Ge2 Ni4 Sr1 in I4/mcm by ML-DFT-r2SCAN -> interband ε2 (1 eV) 29.1
As2 Ca1 O1 Zr2 in P4/mmm by ML-DFT-r2SCAN -> interband ε2 (1 eV) 9.7
Nb1 Pd6 Zn5 in Cmmm by ML-DFT-r2SCAN -> interband ε2 (1 eV) 36.5
Si3 Sr1 W5 in Pmm2 by ML-DFT-r2SCAN -> interband ε2 (1 eV) 31.9
Ga3 Mg2 Pt4 in C2/m by ML-DFT-r2SCAN -> interband ε2 (1 eV) 34.0
DyPdSb in Pnma by ML-DFT-r2SCAN -> interband ε2 (1 eV) 13.1
BaTiTe3 in Cmc21 by ML-r2SCAN+rVV10 -> interband ε2 (1 eV) 11.1
As1 P1 Ru2 Y1 in I4mm by ML-DFT-r2SCAN -> interband ε2 (1 eV) 21.2
Ge5 La2 Zn3 in Ibam by ML-DFT-r2SCAN -> interband ε2 (1 eV) 42.5
Mn4 Ni1 Pd6 Si6 Sr3 in P2/m by ML-DFT-r2SCAN -> interband ε2 (1 eV) 27.2
Ni2 Pt2 Yb1 in I4/mmm by ML-DFT-r2SCAN -> interband ε2 (1 eV) 43.6
Hf5As2C3 in R-3m by ML-DFT-r2SCAN -> interband ε2 (1 eV) 11.5
Au1 Cu2 Rh3 Y3 in P-62m by ML-DFT-r2SCAN -> interband ε2 (1 eV) 37.5
In6FePd in P4/mmm by ML-DFT-r2SCAN -> interband ε2 (1 eV) 52.4
AgGa6Sn2 in C2/m by ML-DFT-r2SCAN -> interband ε2 (1 eV) 83
Au3 Lu4 Ni1 Pb4 in P-43m by ML-DFT-r2SCAN -> interband ε2 (1 eV) 20.0
ZrTiMoCu in F-43m by ML-DFT-r2SCAN -> interband ε2 (1 eV) 54.2
Mg1 P2 Zn7 in I4/mmm by ML-DFT-r2SCAN -> interband ε2 (1 eV) 37.4
Mg4 Nd3 Sn4 in C2/m by ML-DFT-r2SCAN -> interband ε2 (1 eV) 21.7
CuAu2InTe4 in I-42m by ML-r2SCAN+rVV10 -> interband ε2 (1 eV) 10.6
Ce5SiPd3S10 in P63/mmc by ML-DFT-r2SCAN -> interband ε2 (1 eV) 3.47
Ti2CuSn in P4/mmm by ML-DFT-r2SCAN -> interband ε2 (1 eV) 30.7
Li3TiN2 in Ia-3 by ML-DFT-r2SCAN -> interband ε2 (1 eV) 6.1
ZrCo5Sb in Cmme by ML-DFT-r2SCAN -> interband ε2 (1 eV) 42.1